At the ML-r2SCAN+rVV10 level, paired Ge-on-Te and Te-on-Ge antisites in Ge4TeSe3 [R3m] (charge: 0) shows an energy to exchange two nearby atoms of 1.20 eV.
At the ML-r2SCAN level, lithium beryllium tin antimonide (Li5Be4SnSb3) [P-42m] shows an estimated band gap of 0.54 eV.